# Predictions of a model fitted to DFT for real and hypothetical materials (not calculations)

film of Os(0001) on anti-CdI2-structured Ta2C(01−11) / ML-r²SCAN+rVV10 (remark: this method failed a lab check) / interface separation energy 4.91 J/m2
TiNiAg2O4 (P-3m1), Tb dopant on an Ag site / ML-HSE06 (remark: further charges may be stable; 4f levels left out) / (+1/0) defect level above the top of the valence band 2.28 eV